{"compound": "monoclinic Ba4ScIn3As4O20(10-1)", "space_group": "C2/c", "system": "from the bulk band edges", "method": "ML-r2SCAN", "ionisation energy [eV]": 6.40}
{"compound": "K2Si2O5", "space_group": "I4/m", "system": "(100) surface, from the bulk band edges", "method": "ML-HSE06", "ionisation energy [eV]": 6.12}
{"compound": "monoclinic HfZrBiSbIr2(001)", "space_group": "Pm", "system": "from the bulk band edges", "method": "ML-r2SCAN+rVV10", "ionisation energy [eV]": 4.19}
{"compound": "orthorhombic sodium plumbite(110)", "space_group": "Pbcn", "system": "from the bulk band edges", "method": "ML-r2SCAN", "ionisation energy [eV]": 4.35}
{"compound": "monoclinic Cu2HfTe3(100)", "space_group": "C2/m", "system": "from the bulk band edges", "method": "ML-HSE06", "ionisation energy [eV]": 4.72}
{"compound": "triclinic YScGaSbO7(110)", "space_group": "P-1", "system": "from the bulk band edges", "method": "ML-HSE06", "ionisation energy [eV]": 7.98}
{"compound": "trigonal NiPbF6(10-12)", "space_group": "P-31c", "system": "from the bulk band edges", "method": "ML-HSE06", "ionisation energy [eV]": 10.76}
{"compound": "orthorhombic Y3InS6(010)", "space_group": "Cmc21", "system": "from the bulk band edges", "method": "ML-r2SCAN", "ionisation energy [eV]": 7.09}
{"compound": "monoclinic germanium monoarsenide(20-1)", "space_group": "C2/m", "system": "from the bulk band edges", "method": "ML-r2SCAN+rVV10", "ionisation energy [eV]": 4.78}
{"compound": "rhombohedral Na2CdGeTe2Se2(02-21)", "space_group": "R-3m", "system": "from the bulk band edges", "method": "ML-HSE06", "ionisation energy [eV]": 5.22}
{"compound": "B12H12ZnI2O6", "space_group": "P-1", "system": "(11-1) surface, from the bulk band edges", "method": "ML-HSE06", "ionisation energy [eV]": 6.81}
{"compound": "tetragonal Ag2MgSnO4(102)", "space_group": "I-42m", "system": "from the bulk band edges", "method": "ML-HSE06", "ionisation energy [eV]": 6.62}
{"compound": "orthorhombic CsMg(CO3)(OH)", "space_group": "Pmn21", "system": "(010) face, from the bulk band edges", "method": "ML-HSE06", "ionisation energy [eV]": 6.00}
{"compound": "monoclinic Ca2NiRhO6(010)", "space_group": "P21/c", "system": "from the bulk band edges", "method": "ML-HSE06", "ionisation energy [eV]": 6.86}
{"compound": "orthorhombic MnAs2O4(100)", "space_group": "Imm2", "system": "from the bulk band edges", "method": "ML-HSE06", "ionisation energy [eV]": 6.15}
{"compound": "Ag3La(PO4)2", "space_group": "C2/m", "system": "(110) surface, from the bulk band edges", "method": "ML-r2SCAN", "ionisation energy [eV]": 6.13}
{"compound": "tetragonal ScVAsO6(100)", "space_group": "P42nm", "system": "from the bulk band edges", "method": "ML-r2SCAN+U", "ionisation energy [eV]": 7.23}
{"compound": "tetragonal CrTiTaO6(100)", "space_group": "P42nm", "system": "from the bulk band edges", "method": "ML-r2SCAN+U", "ionisation energy [eV]": 7.62}
{"compound": "orthorhombic TiMnGa2Ge2N6(100)", "space_group": "Pna21", "system": "from the bulk band edges", "method": "ML-HSE06", "ionisation energy [eV]": 5.25}
{"compound": "monoclinic CaY2S2Se2(111)", "space_group": "P2/m", "system": "from the bulk band edges", "method": "ML-HSE06", "ionisation energy [eV]": 5.83}
{"compound": "tetragonal zirconium(IV) fluoride(101)", "space_group": "I41/amd", "system": "from the bulk band edges", "method": "ML-r2SCAN", "ionisation energy [eV]": 10.79}
{"compound": "orthorhombic strontium tin oxide(012)", "space_group": "Pnma", "system": "from the bulk band edges", "method": "ML-HSE06", "ionisation energy [eV]": 7.00}
{"compound": "orthorhombic potassium lanthanum tetrafluoride(101)", "space_group": "Pnma", "system": "from the bulk band edges", "method": "ML-HSE06", "ionisation energy [eV]": 9.02}
{"compound": "hexagonal caesium magnesium chloride(10-10)", "space_group": "P63/mmc", "system": "from the bulk band edges", "method": "ML-r2SCAN+rVV10", "ionisation energy [eV]": 6.60}